Machine-learning estimates, not calculations

{"formula": "Hf₃Te₂(001)/Cu₃Au(110) interface", "xc": "ML-r2SCAN+rVV10", "work of separation W_sep [J/m2]": 1.04}
{"formula": "Y₂BiO₂(001)/ZrOS(110) interface", "xc": "ML-r2SCAN+rVV10", "remark": "this method failed a lab check: work of separation", "work of separation W_sep [J/m2]": 1.8}
{"formula": "V(110)/Ga₂O₃(0001) (corundum type) interface", "xc": "ML-r2SCAN+rVV10", "remark": "this method failed a lab check: a work of adhesion's change between two substrates", "work of separation W_sep [J/m2]": 2.47}
{"formula": "PtSn(101̄1)/ThSe₂(100) interface", "xc": "ML-r2SCAN+rVV10", "remark": "this method failed a lab check: work of separation", "work of separation W_sep [J/m2]": 1.16}
{"formula": "Ru(0001)/ZrTe₃(101̄) interface", "xc": "ML-r2SCAN+rVV10", "work of separation W_sep [J/m2]": 2.27}
{"formula": "Rh₂P(111)/BaB₂Se₆(001) interface", "xc": "ML-r2SCAN+rVV10", "remark": "this method failed a lab check: work of separation", "work of separation W_sep [J/m2]": 0.9}
{"formula": "AlN(101̄0)/ZnSiN₂(100) interface", "xc": "ML-r2SCAN+rVV10", "work of separation W_sep [J/m2]": 4.61}
{"formula": "Fm-3m NaI(110) on P21/m ZrSe3(001)", "xc": "ML-r2SCAN+rVV10", "work of separation W_sep [J/m2]": 0.23}